monoclinic VZnBaBr₆ (Cc) was studied in ML-r²SCAN+U, where its elastic modulus (E) equals 21.4 GPa.
Within ML-r2SCAN meta-GGA, Zr2Mn3Ge (P63/mmc) is found to have a free-carrier plasma energy without interband screening of 1.92 eV.
tetragonal TaLaNaKO₅ (P4/nmm) was studied in ML-r2SCAN meta-GGA, where its minimal lattice thermal conductivity (k_min) equals 0.90 W/m·K.
BeZnSn2N4 (I-4) was studied in ML-r2SCAN meta-GGA, where its lattice vibrational free energy at 50 K equals 77.3 meV per atom.
Antisite indium on the selenium sublattice in orthorhombic In₂Ge₃Se₃S₃ (Cmc2₁) was studied in ML-HSE06 hybrid DFT (remark: further charges may be stable), where its acceptor level (-1/0) below Ec equals 0.55 eV.
Within ML-r2SCAN meta-GGA, monoclinic Ni₂Ba₅ (Cm) is found to have a ρλ along the most favorable axis of 49.8 ×10⁻¹⁶ Ω m².
Within ML-r2SCAN meta-GGA, Fe2NiPd6 (P-4m2) is found to have a product of resistivity and mean free path of 11.6 ×10⁻¹⁶ Ω m².
Sr4MgNb3O12 (Im-3m) was studied in ML-r2SCAN meta-GGA, where its lightness in the CIE L*a*b* color space equals 37.7.
Nb(110) on SnO2(110) (rutile structure) was studied in ML-r²SCAN+rVV10, where its interfacial distance equals 1.26 angstrom.
Within ML-r2SCAN meta-GGA, orthorhombic SnNi₂In₂ (Immm) is found to have an imaginary part of the interband dielectric function at 0.5 eV of 40.7.
monoclinic Ac₃Ca₄Li₃RbBr₂₁ (C2/c) was studied in ML-r²SCAN with spin–orbit coupling, where its conduction-band spin-splitting coefficient α equals 0.0000 eV Å.
triclinic Tl₃Ca₃K₄As₃S₁₄ (P1) was studied in ML-r²SCAN with spin–orbit coupling, where its conduction-band spin-splitting coefficient α equals 0.1546 eV Å.
monoclinic TcDy₂O₆ (C2/c) was studied in ML-r2SCAN meta-GGA, where its 11 component of the elastic stiffness tensor in Voigt notation equals 223 GPa.
C8H34Co4N4O18S6 (P-1) was studied in ML-r²SCAN+rVV10, where its volume dependence of the magnetic moment, ∂ln m/∂ln V equals 0.00.
Within ML-HSE06 with spin–orbit coupling, the junction between GaAs₀.₄₃₇₅Sb₀.₅₆₂₅ and In₀.₆₈₇₅Al₀.₃₁₂₅As grown on InP₀.₆₈₇₅Sb₀.₃₁₂₅(001) is found to have a predicted Eg(In₀.₆₈₇₅Al₀.₃₁₂₅As) of 0.77 eV.
BaAs2O4 (Pnnm) was studied in ML-r2SCAN meta-GGA, where its r²SCAN bandgap excluding SOC equals 3.85 eV.
Within ML-r2SCAN meta-GGA, tetragonal Ni₄UGe₁₈Sb₈ (P4mm) is found to have a reflectance at the dip of 60.2 %.
LiAg2AsBr6 (Cmcm) was studied in ML-r²SCAN+rVV10 shifted to the HSE06 gap, where its Abbe number (νd) equals 9.8.
Within ML-HSE06 hybrid DFT, the (001) surface of Ni2Mo(CN)8 (I4/mcm) (from the bulk band edges) is found to have an E_vac − E_CBM of 4.26 eV.
Within ML-r2SCAN meta-GGA, tetragonal Rh₂CeGeSi (I4mm) is found to have a r.m.s. Fermi speed of 3.01 ×10⁵ m/s.
Within ML-r2SCAN meta-GGA, Pd2Ru2Rh (C2/m) is found to have a 633 nm reflectance of 79.3 %.
rhombohedral Ni₆In₇ (R-3m) was studied in ML-r2SCAN meta-GGA, where its vl equals 4.39 km s⁻¹.
ScZrOsGa (P4mm) was studied in ML-r2SCAN meta-GGA, where its 13 component of the elastic stiffness tensor in Voigt notation equals 103 GPa.
C13H8F2O4Te (C2/c) was studied in ML-r²SCAN+rVV10 shifted to the HSE06 gap, where its double refraction at long wavelengths equals 0.36.